Ti₄Zn₃Cu₂Ir₃ (space group P6₃mc, #186) by ML-r2SCAN → fraction of incident sunlight absorbed by an opaque specimen 43.5 %
TlGeS₂ (space group Pnma, #62) by ML-r2SCAN+SOC → linear spin-splitting coefficient for holes 0.0000 eV Å